Estimates, from a fitted model

Columns: ML-estimated mean atomic volume [Å³]; ML-estimated thermal conductivity [W/(m K)]; ML-estimated formation enthalpy [eV/atom]; ML-estimated volume modulus [GPa]
Hf3Pt3.51Y0.49Sb4 (I-42m) 21 1.8 -0.96 140
B2Mo2Re 11.1 29 -0.40 340
Cs2FeH2O6N2 (Pnma) 15.5 1.1 -0.99 24
Rb2H2CoC4N4O 16.6 1.4 -0.34 19
Nd2ZnS4 23 1.6 -1.97 69
tetragonal Mn4P (#87) 12.3 5.0 -0.33 120
Rb3SrMgB2H13 13.6 1.5 -0.41 23
aluminum(I) bromide (AlBr) 27 2.4 -0.88 19